# Predictions of a model fitted to DFT for real and hypothetical materials (not first-principles results)

[ML-HSE] Li2MgZnSb2 [P-4m2]: predicted band-gap energy = 1.18 eV
[ML-DD-r²SCANH with spin-orbit coupling] SrBiO2F [P21/m]: predicted band-gap energy = 4.90 eV
[ML-HSE] monoclinic ordered MgI₁.₅Br₀.₅ [C2/m]: predicted band-gap energy = 4.46 eV
[ML-HSE] trigonal Br₆LiRbZr [P3̄1c]: predicted band-gap energy = 4.12 eV
[ML-HSE] trigonal CaF₉Mg₂Rb₃ [P3̄m1]: predicted band-gap energy = 9.34 eV
[ML-HSE] triclinic C₂ClSr₂ [P1̄]: predicted band-gap energy = 0.00 eV
[ML-HSE] FrCdCl3 [R3m]: predicted band-gap energy = 4.25 eV
[ML-HSE] Tl3HfS2 [R3m]: predicted band-gap energy = 0.00 eV
[ML-HSE06 with spin-orbit coupling] cubic Au₃TaTe₄ [P4̄3m]: predicted band-gap energy = 1.47 eV
[ML-HSE] monoclinic C₁₆H₁₃ClO₂ [P2₁]: predicted band-gap energy = 3.69 eV
[ML-HSEsol] hexagonal Ag₁₄PSb₁₃Sr₁₄ [P6̄]: predicted band-gap energy = 0.35 eV
[ML-DD-r²SCANH with spin-orbit coupling] monoclinic CSSe₂ [Pc]: predicted band-gap energy = 2.52 eV
[ML-HSE] tetragonal BaFeLuNiO₅ [P4mm]: predicted band-gap energy = 2.87 eV
[ML-HSE] cubic Al₂OTi₃ [P4₁32]: predicted band-gap energy = 0.00 eV
[ML-HSE] monoclinic O₁₃Ta₂Te₄ [P2₁]: predicted band-gap energy = 4.42 eV
[ML-HSE] triclinic Co₆Sn₃Te₃Th₂Zr₄ [P1̄]: predicted band-gap energy = 1.04 eV
[ML-DD-r²SCANH with spin-orbit coupling] tetragonal Ba₂CuH₃K₃O₆ [P4̄2₁m]: predicted band-gap energy = 4.57 eV
[ML-HSE] monoclinic ordered Li₀.₅K₀.₅FeS₂ [C2]: predicted band-gap energy = 2.32 eV
[ML-HSE] cubic Br₆K₂Po [Fm3̄m]: predicted band-gap energy = 2.95 eV
[ML-HSE06 with spin-orbit coupling] rhombohedral Bi₂Mn₃Sb₁₁Sn [R3̄m]: predicted band-gap energy = 0.00 eV
[ML-HSE] cubic Co₃FeTe₄ [P4̄3m]: predicted band-gap energy = 0.98 eV
[ML-HSE] monoclinic Ag₂AuGe₂P₆Si₃ [Cm]: predicted band-gap energy = 0.64 eV
[ML-HSE] monoclinic MnO₄Ti [P2₁/c]: predicted band-gap energy = 2.46 eV
[ML-HSE] monoclinic CoCsSe [P2₁/c]: predicted band-gap energy = 1.57 eV
[ML-HSE] rhombohedral BrCaSbSr [R3̄m]: predicted band-gap energy = 1.92 eV
[ML-HSE] Sr2PtIrO6 [P-1]: predicted band-gap energy = 1.12 eV
[ML-HSE] orthorhombic F₈Na₂VZn [Pbcm]: predicted band-gap energy = 3.57 eV
[ML-HSE] monoclinic CuSbZr₂ [P2₁/m]: predicted band-gap energy = 0.00 eV
[ML-HSE] cubic In₃Se₄ [Fd3̄m]: predicted band-gap energy = 0.00 eV
[ML-HSE] tetragonal AgAl₅Se₈ [P4̄2m]: predicted band-gap energy = 2.28 eV
[ML-HSE] trigonal F₆InRbZr [P3̄1c]: predicted band-gap energy = 5.02 eV
[ML-HSE] Cs4Sb3NbO12 [R-3m]: predicted band-gap energy = 3.60 eV